formula  symmetry  case  method  remark  result
AlAs0.3125P0.6875/Ge0.9375Mg0.0625 on GaAs(001)  -  -  ML-HSE06 with spin–orbit coupling  this method failed a lab check  CBM of the second layer relative to the first layer 0.33 eV
Zr₃NbN₃  Pm3̄m, No. 221  (100) surface plane  ML-DFT-r2SCAN  -  E_surf 1.61 J m⁻²
HfGa2 on Ga2AsP(001)  -  -  ML-r2SCAN with HSE06 band edges  this method failed a lab check  Schottky barrier to the conduction band 0.94 eV
Cs₂Po₂RhCl₇  P1̄, No. 2  -  ML-r2SCAN+rVV10  -  effective hole mass 3.6 m₀
Sc₃Al₉H₁₆C₂₅  Pnma, No. 62  -  ML-DFT-HSE06  -  estimated band gap Eg 1.50 eV
MgY₂CSe₂  P3̄m1, No. 164  (112̄0) surface plane  ML-DFT-r2SCAN  -  E_vac − E_VBM 3.99 eV
Ag3Au3Nb2Te8  R3m  -  ML-r2SCAN+rVV10  -  effective hole mass 0.52 m₀
amorphous Al97Fe3 oxynitride with 14% N  -  -  ML-DFT-r2SCAN  a learned potential made the glass  static dielectric constant ε0 9.0
Ba2Pd5Ge2  P4/mmm  -  ML-DFT-r2SCAN  -  ħω_p 3.48 eV
a-Zn₂₉.₉Sn₉.₅Zr₃.₉O₅₆.₇  -  -  ML-r2SCAN+rVV10  a learned potential made the glass  Young's modulus of elasticity 108 GPa
GdSbTe₃  R3m, No. 160  Sb–Gd antisite pair, charge: 0  ML-r2SCAN+rVV10  -  swap energy ΔE_swap for two nearby atoms -0.02 eV
cubic Pd₃Sn (100) contact to trigonal GaPO₄ (101̄0), lattice match 2  -  -  ML-r2SCAN+rVV10 with HSE06 band edges  this method failed a lab check  Schottky barrier to the conduction band 0.92 eV
Na₂RbPSe₄  P4̄2₁c, No. 114  -  ML-r2SCAN+rVV10  -  E_f -0.93 eV/atom
a-SiO₂/a-HfO₂ (oxide layer: 50% Ag + 50% Gd)  -  -  ML-DFT-r2SCAN  a learned potential made the glass; this method failed a lab check; the HfO2 is largely crystalline  ΔVth -0.844 V
Li₂SO₄  Cmcm, No. 63  -  ML-DFT-r2SCAN  without LO-TO splitting  ω_max(Γ) 1189 cm⁻¹
BiCa₃O₆  R3̄, No. 148  Ca–Bi antisite pair, charge: 0  ML-DFT-r2SCAN  -  swap energy ΔE_swap for two nearby atoms 1.29 eV